Rough figures, taken from calculations and perturbed at random

approximate HSE06 predicts that substitutional P on the Si sublattice paired with a H atom at an interstitial site in c-Si has a E_B (neutral) of 1.31 eV.